Estimated by a model fitted to DFT

At the ML-HSE06 level, a complex of In occupying one Ga site and Ga substituting for O at nearest-neighbour separation in beta-Ga2O3 in C2/m shows a binding energy of the neutral pair of 0.21 eV.

At the surrogate HSE06 level, the Te_O-Cr_i complex in crystalline InGaZnO4, with Ga and Zn ordered in rows shows a fixed-charge binding energy for Te_O(+2) + Cr_i(+3) → Te_O–Cr_i(+5) of -1.03 eV.

According to estimated HSE06, the Al_C-Bi_C complex in diamond has a binding energy (positive if they attract) (Al_C(-1) + Bi_C(0) → Al_C–Bi_C(-1)) of 0.17 eV.

According to estimated HSE06, a single C atom replacing Zr and interstitial Be on neighbouring sites in monoclinic ZrO2 in P21/c (remark: shallow levels aren't counted) has a depth of the +3/+2 level below the CBM of 4.98 eV.

At the estimated HSE06 level, the first-neighbour pair formed by a vacancy on the N sublattice and the In-on-Al substitution in wurtzite AlN (remark: shallow levels aren't counted) shows a 0/-1 level below the conduction band minimum of 1.18 eV.

According to estimated HSE06, O at a site normally held by P as a nearest neighbour of Ti on the Ga sublattice in zinc-blende GaP (remark: shallow levels aren't counted) has a ε(+1/0) − E_V of 1.05 eV.

According to ML-estimated HSE06, a vacant In site immediately neighbouring Zr occupying one In site in zinc-blende InP in F-43m (remark: shallow levels aren't counted) has a 0/-1 ionization level above the VBM of 0.39 eV.

At the surrogate HSE06 level, substitutional Se on the Si site immediately neighbouring the Pd-on-Si substitution in diamond cubic Si in Fd-3m shows a binding energy (attraction positive) for Pd_Si(0) + Se_Si(+2) → Pd_Si–Se_Si(+2) of 1.06 eV.